Estimates, from a fitted model

# ML-estimated thermal conductivity [W/(m K)]; ML-estimated melting temperature [kelvin]; ML-estimated shear modulus μ [gigapascals]; ML-estimated Debye temperature [K]
V0.53Au0.47Se2, 1.66 989 17 180
MoDyO4F, 2.57 1582 37 330
Nb4GeTe4, 1.21 1564 33 230
CdSiP0.4As1.6, 3.25 1147 34 290
PbNiTm, 14.2 1411 43 230
C0.04Ge0.96O2, 12.4 1304 39 420
GaSiBr3, 1.02 388 6.2 130
Mg2EuAs2, 4.72 1737 37 310